Neural-network predictions for known or invented materials (not simulated directly)

With ML-DFT-HSE06, we obtain for Nb<sub>Hf</sub> in Hf<sub>3</sub>SnO<sub>8</sub> (space group P2) (remark: further charges may be stable) a transition level ε(1+/0) measured from the VBM of 4.00 eV. With ML-DFT-HSE06, we obtain for interstitial Sn in ZnSnP2 (space group I-42d) (remark: further charges may be stable) a transition level ε(1+/0) measured from the VBM of 1.10 eV. Calculations on S<sub>Er</sub> in Er<sub>3</sub>CuSiS<sub>7</sub> (space group P6<sub>3</sub>) with ML-DFT-HSE06 (remark: further charges may be stable; 4f levels left out) yield a transition level ε(1+/0) measured from the VBM of 0.58 eV. With ML-r2SCAN with HSE06 band edges, we obtain for C on O's site in P2O5 (space group Fdd2) (remark: further charges may be stable) a transition level ε(1+/0) measured from the VBM of 3.06 eV. Calculations on Vac<sub>Cs</sub> in ordered Cs<sub>3.5</sub>K<sub>0.5</sub>Bi<sub>3</sub>Pd<sub>2</sub> (space group P-1) with ML-DFT-HSE06 (remark: further charges may be stable) yield a transition level ε(1+/0) measured from the VBM of 0.16 eV. Calculations on P on Si's site in Sr2TiSi2O8 (space group P4bm) with ML-r2SCAN with HSE06 band edges (remark: further charges may be stable) yield a transition level ε(1+/0) measured from the VBM of 4.46 eV. With ML-DFT-HSE06, we obtain for Fe<sub>Ba</sub> in ordered BaSe<sub>0.8</sub>S<sub>0.2</sub> (space group Immm) (remark: further charges may be stable) a transition level ε(1+/0) measured from the VBM of 0.70 eV. With ML-DD-RSH-CAM, we obtain for Zr<sub>Y</sub> in Y<sub>3</sub>Al<sub>5</sub>O<sub>12</sub> (space group Ia-3d) (remark: further charges may be stable) a transition level ε(1+/0) measured from the VBM of 6.11 eV.